Compound  Symmetry  Case  Functional  Remark  Result
Fe₂ZnF₈ (011)  P2₁/c  from the bulk band edges  ML-DFT-r2SCAN  -  ionisation energy 10.1 eV
Pm-3m TbHg(100) on Fm-3m CaO(100)  -  -  ML-r²SCAN+rVV10 with HSE06 band edges  this method failed a lab check; 4f levels left out  barrier height ΦBn 0.7 eV
InGaP₂(110) covered by YIr  -  -  ML-r²SCAN with HSE06 band edges  this method failed a lab check  barrier height ΦBn 0.7 eV
Ba2Ca2SnGe  Pnma  (101) surface, from the bulk band edges  ML-DFT-HSE06  -  ionisation energy 2.6 eV
Os₇Er₁₂ (0001)  P3̄  -  ML-DFT-r2SCAN  -  DFT-r2SCAN adsorption energy of atomic fluorine -2.9 eV
MgSr₁₄Ba  Amm2  -  ML-DFT-r2SCAN  -  formation energy per atom 0.0 eV/atom
Ba2Cu2O5  Pbam  neutral O vacancy, O-rich  ML-DFT-r2SCAN  -  E_f 0.3 eV
InAg₆Sb₂  C2/m  -  ML-DFT-r2SCAN  -  ωp 4.9 eV
amorphous Pd30As15Se55  -  -  ML-r²SCAN+D3  a learned potential made the glass  formation energy E_f -0.5 eV/atom
amorphous Zr55Sn45 oxide  -  -  ML-r²SCAN+rVV10  a learned potential made the glass  ΔEf -2.8 eV/atom
amorphous 33.3Ga₂O₃-46.7ZnO-20TiO₂ (mol%)  -  -  ML-DFT-r2SCAN  a learned potential made the glass  dielectric constant κ (static) 14
MoB(001) (I4₁/amd)/MgO(100) (Fm3̄m)  -  -  ML-r²SCAN+rVV10 with HSE06 band edges  this method failed a lab check  barrier height ΦBn 3.4 eV